Estimates for ideal, clean interfaces

ML-r²SCAN+rVV10 run on Ta2GaC (0001)/Ag (111) stack finished: interface separation energy = 3.39 J/m^2